Estimates, from a fitted model

Columns: ML-estimated band gap [eV]; ML-estimated formation enthalpy [eV atom⁻¹]
Ag2S0.02Te0.98: 0.11 -0.12
GeLiLuO4: 5.6 -2.8
SrPdBr4O12: 2.2 -0.46
ReTe0.08S0.92Se: 1.3 -0.53
Pb3S8Ta2: 1.3 -0.8
BiKO3: 2.4 -1.3
Cs2Cd3Ga16O28: 4.0 -2.1
Zn0.9S0.7Ga0.3P0.1: 2.3 -0.79
Ca6Ge3O4: 1.1 -2.1
BiSc3O7 (space group #225): 3.0 -3.0
Cs2PdBr4.52Cl1.48: 1.6 -1.2
CdCu1.6In1.4Se4: 1.2 -0.55
In2Sr3P4: 1.4 -1.0
Al1.74Ge1.26O4: 4.3 -2.7
Co0.5Ni0.5Sb2O6: 2.2 -1.6
Fe0.9Ru0.1Sb2: 0.03 -0.08
VTlI2O8: 2.4 -0.9
Si0.2SnGe0.8Ga2S6: 2.3 -0.68
Sn3ZnCs2Te8: 1.2 -0.54
RbPBr2Cl6: 2.7 -1.0
MoN2 (space group #166): 1.4 -0.22
Li3Ta3B2O12: 4.6 -2.9
Ba2V2FeO8: 1.8 -2.7
Al0.94In0.06N: 5.3 -1.5